Compound; Space group; System; Method; Remark; Result
Nb2Te3Se; P-6m2; neutral Se vacancy, Se-rich regime; ML-r2SCAN+rVV10; -; formation energy 3.26 eV
Mo(100) on GdVO4(110); -; -; ML-r2SCAN+rVV10 with HSE06 band edges; "this method failed a lab check; 4f levels left out"; electron barrier 0.53 eV
BiPbFr; Imm2; Bi_Fr–Fr_Bi double antisite, charge: 0; ML-r²SCAN; -; energy to exchange two nearby atoms 1.38 eV
ScHgS2; P2/m; -; ML-HSE06; -; predicted band gap 1.75 eV